A fitted model's guesses for real and hypothetical materials (not first-principles results).

ML-r2SCAN meta-GGA predicts that LaGe3O9·3H2O (P-6) has a static εr of 9.
ML-r2SCAN+U, with HSE06's ε∞ gives Na2MgMoO4 (Pmn21) a static εr of 7.